Estimates for ideal, clean interfaces

formula & theory & ideal work of separation (W_sep) [J/m²] \\
\hline
W2C (010) grown on Nb3Pt (110) & ML-predicted r2SCAN+rVV10 & 5.42 \\
Nb (110) grown on Co2MnGe (111) & ML-predicted r2SCAN+rVV10 & 4.8 \\